Approximate values: calculated results with some random noise added.

For the migration barrier (along [0 1 0]) of B migration by the interstitial mechanism in YF3 (Pnma, orthorhombic, charge +3), approximate r²SCAN yields about 1.01 eV.
As for the O-Ga pair (O_{i}–Ga_{In}) in bixbyite In2O3, the transition level above valence band (+2/+1) with approximate r²SCAN comes out at -0.1 eV.
The hole barrier from the first layer into the second that approximate dielectric-dependent hybrid with spin–orbit coupling assigns to KTa0.25Nb0.75O3/LaScO3 on YScO3(001) is about 0.0 eV.
The value we adopt for the approximate r2SCAN (VASP, relaxed, force limit: 0.01) shift of the electron barrier of B_Ge in the film at the a-Ti0.50Ge0.50/Ge interface (sample 3, site 5, neighbors: 5 Ti, 3 Ge) is -0.03 eV.
Applied to Mg(OH)2 on CdBr2, approximate r2SCAN+rVV10 with HSE06 band edges gives the electron barrier from the lower sheet into the upper as about 2.69 eV.
This section concerns a (10-13) grain boundary in Ru, second form, with its tight atom taken out, whose segregation energy per defect in approximate r²SCAN is about -1.27 eV.
The approximate r²SCAN number for the segregation energy (from the interior of Si0.75Ge0.25) of Sn substituting for Ge or Si at the Si0.75Ge0.25/Si(110) heterointerface (impurity sheet density 0.6×10¹⁴ cm⁻²) (remark: the alloy is an ordered stand-in) is about 0.02 eV.
Modelling the vacancy-La pair (Vac_{Ti}–La_{Sr}) in tetragonal SrTiO3 (remark: sensitive to the host's soft mode; the perfect host can distort, which the reference lacks; the host may rearrange around La_Sr–v_Ti(0); La_Sr–v_Ti can rearrange into a lower defect; the host may rearrange around v_Ti(0); v_Ti can rearrange into a lower defect) with approximate HSE, one finds that the binding energy (positive if they attract) (between neutral defects) is about 1.78 eV.
The approximate r2SCAN+rVV10 unrelaxed work of separation for 1L lead iodide/yttrium(0001) (remark: the sheet didn't stay whole) is about 3.0 J/m².
Using approximate HSE, we find that the binding energy (positive if they attract) (between neutral defects) for the H-Sb pair (H_{i}–Sb_{Sn}) in cassiterite (SnO2) is about -0.08 eV.
